| compound | symmetry | system | method | remark | result |
|---|---|---|---|---|---|
| LaTmS3 | P21/m | - | ML-vdW-DF3-opt2 | 4f levels left out | estimated band gap 0.63 eV |
| InPbPd<sub>2</sub> | #57 | - | ML-DFT-r2SCAN | - | estimated band gap 0.00 eV |
| Y2Au on GaN(0001) | - | - | ML-DFT-r2SCAN | - | interface energy -0.11 J/m² |
| Al<sub>2</sub>As<sub>3</sub>In | #9 | Zr dopant on an In site (ZrIn), growth conditions giving the lowest defect formation energy | ML-r2SCAN+rVV10 with HSE06 band edges | further charges may be stable | formation energy with Fermi level in mid gap 2.07 eV |
| (130) CuHg<sub>6</sub>Np<sub>3</sub>O<sub>14</sub> surface | #33 | from the bulk band edges | ML-r2SCAN+U | - | ionization potential 5.85 eV |
| AgAl<sub>2</sub>NaO<sub>4</sub> | #194 | - | ML-DFT-r2SCAN | - | electronic permittivity 4.02 |
| Cu<sub>2</sub>Pd<sub>5</sub>Si | #55 | - | ML-DFT-r2SCAN | - | plasma frequency 4.19 eV |
| ML molybdenum ditelluride on a vanadium nitride (100) electrode | - | - | ML-r2SCAN+rVV10 | - | unrelaxed work of separation 0.61 J/m² |
| glassy Ge<sub>21</sub>Se<sub>49</sub>S<sub>30</sub> | - | - | ML-r2SCAN with HSE06's shift | a learned potential made the glass; this method failed a lab check | estimated Tauc gap 1.95 eV |
| BaCuNi2O4 | P42/mnm | (111) surface | ML-DFT-r2SCAN | - | adsorption energy of H by r2SCAN -1.23 eV |
| amorphous Y48Se47Sr5 oxynitride with 23% N | - | - | ML-DFT-r2SCAN | a learned potential made the glass | formation energy -2.33 eV/atom |
| GeF4 | P21/c | - | ML-r2SCAN+U+rVV10 and HSE06 | - | static dielectric constant 4.90 |
| (010) AgGeO<sub>6</sub>Ti surface | #65 | - | ML-DFT-r2SCAN | - | work function 6.96 eV |
| Ga<sub>6</sub>RhW<sub>4</sub> | #65 | - | ML-DFT-r2SCAN | - | shear modulus 84 GPa |
| glassy Al<sub>0.61</sub>Si<sub>0.39</sub>O<sub>0.994</sub>N<sub>0.468</sub> | - | - | ML-DFT-HSE06 | a learned potential made the glass | estimated gap with tail states 4.31 eV |
| Ga<sub>10</sub>La<sub>2</sub>MnNb<sub>5</sub>Zr | #139 | migration of the Ga interstitial, path: the easiest | ML-r2SCAN on a learned potential's paths | - | migration barrier 0.55 eV |
| amorphous SiO2/HfO2 with an oxide layer of 75% Ba and 25% Nd | - | - | ML-DFT-r2SCAN | a learned potential made the glass; this method failed a lab check; the HfO2 is largely crystalline | threshold shift -1.200 V |
| (010) AgAlOSe surface | #9 | - | ML-DFT-r2SCAN | - | ionization potential 5.89 eV |
| LaHf2FeNi13P9 | Cmcm | - | ML-DFT-r2SCAN | - | plasma frequency 1.90 eV |
| glassy Te<sub>75</sub>S<sub>25</sub> (at.%) | - | - | an ML model of a learned potential | - | density 5.22 g/cm³ |
| Sr20Mg2CuSn3Pd6 | Fmmm | - | ML-DFT-r2SCAN | - | formation energy -0.43 eV/atom |
| CaCu4Zn8 | I4/mmm | - | ML-DFT-r2SCAN | - | formation energy -0.16 eV/atom |
| AuFe<sub>4</sub>Pd | #216 | - | ML-DFT-HSE06 | - | estimated band gap 0.00 eV |
| amorphous Ge53Ta47 oxide | - | - | ML-DFT-r2SCAN | a learned potential made the glass | static dielectric constant 11.0 |
| CaY2HfO6 | R3 | - | ML-DFT-r2SCAN | - | shear modulus 67 GPa |
| N<sub>2</sub>SnTa<sub>4</sub>Te | #187 | - | ML-DFT-r2SCAN | - | plasma frequency 4.73 eV |
| AgSb<sub>3</sub>Zr<sub>2</sub> | #115 | - | ML-DFT-r2SCAN | - | estimated band gap 0.00 eV |
| tantalum pentoxide (100) (C2/c)/gallium nitride (110) (F-43m) | - | - | ML-r2SCAN+rVV10 with HSE06 band edges | - | valence offset (film less substrate) -1.39 eV |
| GaP0.375Sb0.625/ZnSe0.4375Te0.5625 on InP(001) | - | - | ML-HSE06+SOC | this method failed a lab check | electron barrier from the first layer into the second 0.22 eV |
| glassy Bi<sub>0.6</sub>Si<sub>0.2</sub>La<sub>0.2</sub>O<sub>0.938</sub>N<sub>0.441</sub> | - | - | ML-r2SCAN+rVV10 | a learned potential made the glass | formation energy -1.79 eV/atom |
| CaPd<sub>9</sub>Y<sub>2</sub> | #123 | - | ML-DFT-HSE06 | - | estimated band gap 0.00 eV |
| hafnium | #194 | dilute Pd impurity | ML-DFT-r2SCAN | - | heat of solution from its element -0.31 eV |